Estimates, from a fitted model

Columns: ML-estimated energy gap [electronvolts]; ML-estimated optical dielectric constant; ML-estimated coefficient of linear thermal expansion [10⁻⁶ K⁻¹]; ML-estimated thermal conductivity [W/m·K]
GeCuS₃.₉RhO₀.₁ | 1.05, 11.1, 9.9, 2.10
Ge₀.₉₈₂₄Te₀.₂₅Se₀.₇₅ | 0.72, 28.9, 14.5, 0.90
Yb₂Mg₃Ga₂Se₉ | 2.03, 6.0, 10.2, 1.59
Hg₀.₀₃As₀.₉₇ | 0.81, 16.0, 17.8, 2.85
KBa₂Br₅ | 6.14, 3.09, 34.9, 0.73
Ba₀.₄Sr₁.₆ZnWO₆ | 3.63, 4.25, 11.1, 2.21
BaLi₂GeO₄ (I4̄2m, No. 121) | 5.62, 3.16, 14.2, 3.25
BaSrSe₂O₆ | 4.62, 3.19, 19.4, 1.42
RbRePd3S3O7 | 1.75, 5.1, 15.3, 3.05
Mo₀.₉W₀.₁O₂ | 1.07, 7.3, 5.8, 12.1
ErInS₂O₉ | 5.03, 2.87, 11.7, 2.24
Mg0.85Zn0.15Cd2Te3 | 2.04, 6.3, 5.4, 1.89
Lu₃TaO₇ | 4.40, 4.16, 8.5, 1.37
AgScS₂ | 2.07, 7.5, 12.6, 1.37
Ba₂CuO₂Cl₂ | 2.08, 4.36, 19.3, 2.55
Mg₀.₆₄Hg₀.₃₆Se | 1.92, 5.8, 4.7, 0.99